Machine-learning estimates for materials that may not exist (not simulated directly).

When Sn10S19 [P4_2/n, No. 86] is calculated with ML-DFT-r2SCAN, the electron effective mass is 0.40 electron masses.

When Ti2AlV2RuO9 [I4/m, No. 87] is calculated with ML-r2SCAN+U, the electron effective mass is 4.1 electron masses.

We ran ML-DFT-r2SCAN on SnSi [P2_1, No. 4] and found that its electron effective mass is 0.273 electron masses.

We ran ML-r2SCAN+rVV10 on KAgPuS3 [Cmcm, No. 63] and found that its electron effective mass is 7.3 electron masses.

We ran ML-DFT-r2SCAN on AgBiSn2S6 [C2/c, No. 15] and found that its electron effective mass is 0.50 electron masses.

When KAlGe3As4 [Pnma] is calculated with ML-r2SCAN+rVV10, the electron effective mass is 0.38 electron masses.

We ran ML-r2SCAN+rVV10 on C11H11BrO2 [P-1, No. 2] and found that its electron effective mass is 6.2 electron masses.

We ran ML-r2SCAN+rVV10 on H2SeO4 [P2_1/c, No. 14] and found that its electron effective mass is 0.65 electron masses.

We ran ML-r2SCAN+U on BaCoTeO6 [C2] and found that its electron effective mass is 15.9 electron masses.

When Sr2CaNpO6 [P21/c] is calculated with ML-DFT-r2SCAN, the electron effective mass is 21.0 electron masses.

When Li2PuGeS4 [R3m, No. 160] is calculated with ML-DFT-r2SCAN, the electron effective mass is 10.7 electron masses.

We ran ML-r2SCAN+U on Ba2BiPaO6 [I4/m] and found that its electron effective mass is 6.8 electron masses.

When Fr2PdBr3F [Amm2, No. 38] is calculated with ML-r2SCAN+rVV10, the electron effective mass is 1.34 electron masses.

When Cu4AsN2Cl3F36 [C2] is calculated with ML-r2SCAN+rVV10, the electron effective mass is 15.9 electron masses.

We ran ML-DFT-r2SCAN on Na5Zn2Se4Br [I4mm, No. 107] and found that its electron effective mass is 0.255 electron masses.

We ran ML-r2SCAN+rVV10 on FeHfTe [F-43m, No. 216] and found that its electron effective mass is 0.87 electron masses.

When C13H11Br2NbO3S2 [P-1, No. 2] is calculated with ML-r2SCAN+rVV10, the electron effective mass is 9.2 electron masses.

When CdZn2Be2S5 [P1] is calculated with ML-r2SCAN+rVV10, the electron effective mass is 0.29 electron masses.

When Dy4Si2O7S3 [I41/amd] is calculated with ML-DFT-r2SCAN, the electron effective mass is 1.60 electron masses.

When As2TeSe2 [R3m, No. 160] is calculated with ML-DFT-r2SCAN, the electron effective mass is 0.183 electron masses.

We ran ML-r2SCAN+rVV10 on C7H7N2NdO8 [P-1] and found that its electron effective mass is 7.2 electron masses.

We ran ML-DFT-r2SCAN on LaCrO4Br [C2/m, No. 12] and found that its electron effective mass is 3.3 electron masses.

When Cu3FeRh4O9 [P-1, No. 2] is calculated with ML-r2SCAN+U, the electron effective mass is 5.9 electron masses.

When SnSiAs2 [P2/m, No. 10] is calculated with ML-r2SCAN+rVV10, the electron effective mass is 0.33 electron masses.